A fitted model's guesses for real and hypothetical materials (not first-principles results):

With ML-r2SCAN+rVV10 with HSE06 band edges, we obtain for the single-layer arsenene/Pt(110) interface (remark: this method failed a lab check) an n-type Schottky barrier of 0.88 eV. Calculations on Rh4SbTe3 (P-6m2, #187) with ML-r²SCAN yield a ΔHf of -0.37 eV per atom. Calculations on NaAlSi2O6·H2O (P1, #1) with ML-r²SCAN yield an electron effective mass of 0.51 m0. Calculations on the calcium indium tin selenide CaIn4SnSe8 (R3m, #160) with ML-HSE06 yield an estimated band gap Eg of 0.00 eV. With ML-r2SCAN+U+rVV10, we obtain for CoS2O6F2 (P-3) an effective mass of holes of 7.5 m0. With ML-HSE06+SOC, we obtain for Al0.9375Ga0.0625P/Hg0.25Mg0.75S on GaAs(001) (remark: this method failed a lab check) a barrier height for electrons going from the first layer to the second layer of -0.12 eV. Calculations on a neutral missing selenium atom in ordered Ag2Te0.5Se2.5 (I4/m, #87) (in the selenium-rich limit) with ML-r2SCAN+rVV10 yield a formation energy of 0.59 eV. With ML-r²SCAN, we obtain for the Y-Zn-In compound Y2ZnIn3 (P63/mmc, #194) a bulk resistivity at room temperature of 34.8 μΩ cm. Calculations on the (211) surface of RaCaTiSnO6 (F-43m) with ML-r²SCAN yield a surface energy γ of 1.18 J/m^2. Calculations on InGaSb (56.25% In)/InAlSb (43.75% In) on a (110) In0.375Ga0.625Sb substrate with ML-HSE06+SOC (remark: this method failed a lab check) yield a barrier height for electrons going from the first layer to the second layer of 0.63 eV. Calculations on the orthorhombic Ag2O3(010)/cubic CaSe(100) interface with ML-r2SCAN+rVV10 with HSE06 band edges yield a barrier height for holes going from the film to the substrate of -0.91 eV. With ML-r2SCAN with HSE06 band edges, we obtain for RhGa on a diamond(001) substrate (remark: this method failed a lab check) an n-type Schottky barrier of 4.59 eV. With ML-r²SCAN, we obtain for the (100) surface of Y2Be2SiO7 (P-421m) an ionisation energy of 6.16 eV. With ML-r²SCAN, we obtain for crystalline NbBe on amorphous HfO2 (remark: a learned potential made the glass; this method failed a lab check) a metal gate effective work function of 3.76 eV. With ML-r²SCAN, we obtain for the (0001) surface of Sc15CrC8 (P3m1) a surface energy γ of 1.05 J/m^2. Calculations on the Zr-Nb-Sn compound Zr2Nb3Sn4 (P21/c, #14) with ML-r²SCAN yield a G-modulus of 68 GPa.